Rough figures, taken from calculations and perturbed at random

Q: What does approximate DFT-HSE06 give for F on O's site next to interstitial H in rutile SnO2 (P42/mnm)?
A: The binding energy (positive if they attract) (F_O(+1) + H_i(+1) → F_O–H_i(+2)) is -0.2 eV.

Task: estimate the approximate DFT-HSE06 result for a La-for-Hf substitution next to a N-for-O substitution in HfSiO4 (I41/amd) (remark: the host may rearrange around La_Hf–N_O(+3)).
Answer: binding energy (positive if they attract) (La_Hf(-1) + N_O(+4) → La_Hf–N_O(+3)) 1.83 eV

Q: What does approximate DFT-HSE06 give for a B-for-Si substitution next to a Ge-for-Si substitution in beta-Si3N4 (P63/m)?
A: The binding energy (positive if they attract) (B_Si(-1) + Ge_Si(0) → B_Si–Ge_Si(-1)) is -0.02 eV.

Task: estimate the approximate DFT-HSE06 result for a F-for-O substitution next to a F-for-O substitution in theta-Al2O3.
Answer: binding energy (positive if they attract) (F_O(-1) + F_O(-1) → F_O–F_O(-2)) 0.71 eV

Task: estimate the approximate DFT-HSE06 result for substitutional Se next to interstitial Ni in Si-I.
Answer: binding energy (positive if they attract) (Fermi level at mid-gap) 0.13 eV

Task: estimate the approximate DFT-HSE06 result for N on O's site next to Y on La's site in hexagonal La2O3 (P-3m1).
Answer: binding energy (positive if they attract) (N_O(0) + Y_La(0) → N_O–Y_La(0)) 0.07 eV

Task: estimate the approximate DFT-HSE06 result for a native O interstitial next to a native O interstitial in InGaZnO4 (P2/m) (an ordered alloy).
Answer: binding energy (positive if they attract) (O_i(0) + O_i(0) → O_i–O_i(0)) -0.59 eV

Task: estimate the approximate DFT-HSE06 result for C on O's site next to Si on Ga's site in β-Ga2O3 (C2/m).
Answer: binding energy (positive if they attract) (C_O(0) + Si_Ga(+1) → C_O–Si_Ga(+1)) -0.35 eV

Q: What does approximate DFT-HSE06 give for a La-for-Hf substitution next to a N-for-O substitution in ferroelectric orthorhombic HfO2?
A: The binding energy (positive if they attract) (La_Hf(-1) + N_O(+2) → La_Hf–N_O(+1)) is 1.09 eV.

Task: estimate the approximate DFT-HSE06 result for a Li-for-Al substitution next to a Zn-for-Al substitution in 2H-AlN.
Answer: binding energy (positive if they attract) (Li_Al(0) + Zn_Al(-1) → Li_Al–Zn_Al(-1)) 0.73 eV

Q: What does approximate DFT-HSE06 give for a C-for-N substitution next to a B vacancy in h-BN (remark: C_N–v_B(0) can rearrange into a lower defect; C_N–v_B can rearrange into a lower defect; v_B can rearrange into a lower defect)?
A: The binding energy (positive if they attract) (between neutral defects) is 2.68 eV.

Q: What does approximate DFT-HSE06 give for a S-for-O substitution next to a S-for-O substitution in α-quartz SiO2 (P3221)?
A: The binding energy (positive if they attract) (S_O(0) + S_O(0) → S_O–S_O(0)) is 0.16 eV.

Q: What does approximate DFT-HSE06 give for interstitial F next to interstitial F in c-In2O3 (remark: F_i–F_i(0) can rearrange into a lower defect; F_i–F_i can rearrange into a lower defect; F_i can rearrange into a lower defect)?
A: The binding energy (positive if they attract) (between neutral defects) is 0.41 eV.

Q: What does approximate DFT-HSE06 give for a Se-for-As substitution next to a Sn-for-Ga substitution in ZB GaAs?
A: The binding energy (positive if they attract) (Se_As(+1) + Sn_Ga(+1) + 2 e⁻ → Se_As–Sn_Ga(0)) is 0.53 eV.

Task: estimate the approximate DFT-HSE06 result for an Al-for-Si substitution next to a Si antisite on the C site in 4H-SiC (P63mc).
Answer: binding energy (positive if they attract) (Fermi level at the conduction band's bottom) -0.2 eV

Task: estimate the approximate DFT-HSE06 result for a Be-for-Ga substitution next to interstitial H in CuAu-I ordered InGaAs2 (an ordered alloy).
Answer: binding energy (positive if they attract) (Fermi level at the valence band's top) 0.56 eV

Task: estimate the approximate DFT-HSE06 result for an Al-for-Mg substitution next to a Mg vacancy in rock-salt MgO.
Answer: binding energy (positive if they attract) (Fermi level at mid-gap) 0.84 eV

Task: estimate the approximate DFT-HSE06 result for an Al-for-Sc substitution next to a Sc vacancy in C-type Sc2O3 (remark: the host may rearrange around Al_Sc–v_Sc(+2); the host may rearrange around v_Sc(+2); a lower state of v_Sc(+2) may be missing).
Answer: binding energy (positive if they attract) (Fermi level at the host's own trapped hole's level) 0.28 eV

Task: estimate the approximate DFT-HSE06 result for Sn on Ge's site next to Sn on Ge's site in zinc-blende SiGe (F-43m) (an ordered alloy) (remark: Sn_Ge–Sn_Ge(0) can rearrange into a lower defect; Sn_Ge(0) can rearrange into a lower defect).
Answer: binding energy (positive if they attract) (Fermi level at the conduction band's bottom) -0.1 eV

Q: What does approximate DFT-HSE06 give for a Ga-for-Zr substitution next to an Y-for-Zr substitution in monoclinic ZrO2 (P21/c) (remark: the host may rearrange around Ga_Zr–Y_Zr(0))?
A: The binding energy (positive if they attract) (between neutral defects) is 1.96 eV.

Task: estimate the approximate DFT-HSE06 result for a P-for-N substitution next to a Sc-for-Ga substitution in wurtzite GaN (P63mc) (remark: P_N–Sc_Ga(+6) can rearrange into a lower defect; P_N–Sc_Ga(+6) may not be converged).
Answer: binding energy (positive if they attract) (P_N(+1) + Sc_Ga(0) + 5 h⁺ → P_N–Sc_Ga(+6)) 0.26 eV

Q: What does approximate DFT-HSE06 give for Cu on Zn's site next to Na on Zn's site in wurtzite ZnO (P63mc) (remark: a level of Na_Zn may be missing)?
A: The binding energy (positive if they attract) (Cu_Zn(+1) + Na_Zn(-1) → Cu_Zn–Na_Zn(0)) is 0.58 eV.

Task: estimate the approximate DFT-HSE06 result for an Al-for-Si substitution next to a N vacancy in sinoite (Si2N2O) (remark: Al_Si–v_N can rearrange into a lower defect; v_N can rearrange into a lower defect).
Answer: binding energy (positive if they attract) (Al_Si(-1) + v_N(+1) → Al_Si–v_N(0)) 1.57 eV

Q: What does approximate DFT-HSE06 give for a N-for-O substitution next to an O vacancy in anatase TiO2 (remark: N_O–v_O(+1) is lower with its parts further apart; a level of N_O–v_O may be missing)?
A: The binding energy (positive if they attract) (between neutral defects) is 2.36 eV.